# Values estimated by a neural network for materials that may not exist

compound & space group & functional & remark & result \\
\hline
Sr2Y6Mg3Ag2Pt3Au2 & P1 & ML-DFT-r2SCAN & - & predicted E_gap 0.00 eV \\
MgSe0.1875S0.8125/In0.4375Al0.25Ga0.3125As0.4375P0.5625 heterojunction, (110) orientation, at the in-plane lattice constant of Ge & - & ML-HSE06 with spin–orbit coupling & this method failed a lab check & valence-band edge of MgS0.8125Se0.1875 above that of In0.4375Al0.25Ga0.3125As0.4375P0.5625 -2.09 eV \\
crystalline Mo3BeN4 in contact with a-ZrO2, with 4.5 interfacial O atoms per nm² & - & ML-DFT-r2SCAN & a learned potential made the glass; this method failed a lab check & effective work function (EWF) 4.83 eV \\
Pm-3m TmIn3(100) on F-43m ScNiBi(110) & - & ML-r2SCAN+rVV10 with HSE06 band edges & this method failed a lab check; 4f levels left out & electron injection barrier 0.22 eV \\